Learned estimates of DFT results for possibly hypothetical materials (not first-principles results):

* P3121 AlPO4(10-10) with an I4/mcm CuAl2(211) overlayer: ML-r²SCAN+rVV10 with HSE06 band edges (remark: this method failed a lab check) electron barrier 0.88 eV
* P-3m1 Ge2Sb2Te5(0001) with a Fm-3m Fe3Si(110) overlayer: ML-r²SCAN+rVV10 with HSE06 band edges (remark: this method failed a lab check) electron barrier 0.00 eV
* F-43m BN(110) with a P63/mmc Mg(10-11) overlayer: ML-r²SCAN+rVV10 with HSE06 band edges (remark: this method failed a lab check) electron barrier 2.56 eV
* Cm InGa3N4(010) [wurtzite (11-20)] with an I4/mcm Mo2B(101) overlayer: ML-r²SCAN+rVV10 with HSE06 band edges (remark: this method failed a lab check) electron barrier 0.21 eV
* R-3c InF3(01-12) with a Cmcm TiSi2(010) overlayer: ML-r²SCAN+rVV10 with HSE06 band edges (remark: this method failed a lab check) electron barrier 0.36 eV
* Pm-3m HoRh(110) on P63cm YInO3(10-10): ML-r²SCAN+rVV10 with HSE06 band edges (remark: this method failed a lab check; 4f levels left out) electron barrier 0.10 eV
* Pna21 ZnCl2(010) with a Fm-3m Cu(111) overlayer: ML-r²SCAN+rVV10 with HSE06 band edges (remark: this method failed a lab check) electron barrier 2.13 eV
* Cmmm Ta5B6(010) on Pn-3m SiC2N4(100), fit 2: ML-r²SCAN+rVV10 with HSE06 band edges (remark: this method failed a lab check) electron barrier 3.30 eV
* P-4m2 AlInAs2(001) [zincblende (100)] with an I41md NbP(001) overlayer: ML-r²SCAN+rVV10 with HSE06 band edges (remark: this method failed a lab check) electron barrier 0.64 eV
* I4/mmm CaO2(001) with a Fm-3m Cu(100) overlayer: ML-r²SCAN+rVV10 with HSE06 band edges (remark: this method failed a lab check) electron barrier 3.72 eV
* Fm-3m PbSe(110) with a Fm-3m Co2MnSi(110) overlayer, coincidence cell 2: ML-r²SCAN+rVV10 with HSE06 band edges (remark: this method failed a lab check) electron barrier -0.39 eV
* P-4m2 Si3Ge(112) [diamond structure (110)] with a Fm-3m YH2(111) overlayer: ML-r²SCAN+rVV10 with HSE06 band edges (remark: this method failed a lab check) electron barrier 0.44 eV
* Fm-3m CdF2(110) with a Pm-3m BaMoO3(110) overlayer, coincidence cell 3: ML-r²SCAN+rVV10 with HSE06 band edges (remark: this method failed a lab check) electron barrier -0.13 eV
* P-1 In4Sn3O12(001) with a P6322 Ni3N(11-21) overlayer: ML-r²SCAN+rVV10 with HSE06 band edges (remark: this method failed a lab check) electron barrier -0.26 eV
* F-43m GaAs(110) with a P-3m1 SiTe2(0001) overlayer: ML-r²SCAN+rVV10 with HSE06 band edges (remark: this method failed a lab check) electron barrier 0.93 eV
* I41md TaP(001) on Pnma Mg2SiO4(100): ML-r²SCAN+rVV10 with HSE06 band edges (remark: this method failed a lab check) electron barrier 1.77 eV
* Amm2 La4O4Se3(110) with a P-3m1 PtSe2(0001) overlayer: ML-r²SCAN+rVV10 with HSE06 band edges (remark: this method failed a lab check) electron barrier 1.72 eV
* Fm-3m Li3Sb(110) with a Fm-3m CoSi2(110) overlayer, coincidence cell 3: ML-r²SCAN+rVV10 with HSE06 band edges (remark: this method failed a lab check) electron barrier 0.48 eV
* Ia-3 Y2O3(110) with a Pm-3m NiAl(110) overlayer: ML-r²SCAN+rVV10 with HSE06 band edges (remark: this method failed a lab check) electron barrier 1.78 eV
* P3121 GeO2(10-10) with a Pm-3m LiTl(110) overlayer: ML-r²SCAN+rVV10 with HSE06 band edges (remark: this method failed a lab check) electron barrier 0.92 eV
* P-62m TaN(10-11) on R3m GeTe(11-20): ML-r²SCAN+rVV10 with HSE06 band edges (remark: this method failed a lab check) electron barrier 0.50 eV
* Pnna GeAsSe(001) with a P63/mmc Ti(10-10) overlayer, coincidence cell 2: ML-r²SCAN+rVV10 with HSE06 band edges (remark: this method failed a lab check) electron barrier 1.33 eV
* P63/mmc Ti(10-11) on P4/nmm Ba2OTe(001): ML-r²SCAN+rVV10 with HSE06 band edges (remark: this method failed a lab check) electron barrier -0.04 eV
* P42/mnm GeO2(100) with a P63/mmc Ta3AlC2(0001) overlayer: ML-r²SCAN+rVV10 with HSE06 band edges (remark: this method failed a lab check) electron barrier -0.11 eV